Estimates for ideal, clean interfaces

| Compound | Method | Remark | Work of separation [J/m²] |
|---|---|---|---|
| monoclinic ZrTe₃ (001) on top of cubic YIr₂ (100) | surrogate r2SCAN+rVV10 | - | 1.77 |
| fcc Pd (111) on top of orthorhombic CsCuO (100) | surrogate r2SCAN+rVV10 | this method failed a lab check: work of separation | 1.24 |